Approximate values: calculated results with some random noise added.

The approximate DFT-HSE06 result for the association energy for E_F at the CBM (positive if bound) of the (B_{C}–C_{i}) defect complex in diamond (C) is -0.97 eV.
Approximate DFT-HSE06 predicts the energy of the highest saddle point for an impurity jump for diffusion of the Cu_{Mg}-V_{Mg} complex in rocksalt MgO (Fm-3m, -2 charge state, unpaired electrons: 1) (remark: The lowest form has the vacancy as far from the guest as the definition allows, so they may repel, and be kept together only by the definition) to be about 1.13 eV.
Evaluating the barrier to long-range migration in three dimensions for diffusion of the Mo_{Nb}-V_{Nb} complex in bcc Nb (Im-3m) with approximate DFT-r2SCAN gives 1.28 eV.
In the case of diffusion of the Ru_{Al}-V_{Al} complex in fcc Al (Fm-3m), the vacancy formation energy from approximate DFT-r2SCAN is 1.1 eV.
Note on the (Bi_{Si}–Zn_{Si}) defect complex in diamond cubic Si: trap level E_t − E_v (-1/0) with approximate DFT-HSE06 is about 0.02 eV.
For a system consisting of Bi substituting for Ge or Si at the Si/Si0.75Ge0.25(001) interface (areal density 1.66 × 10¹⁴ cm⁻²) (remark: the alloy is an ordered stand-in), the approximate DFT-r2SCAN ΔE (substituting for Si in Si atomic layer 2, relative to the main interface site) is -0.02 eV.
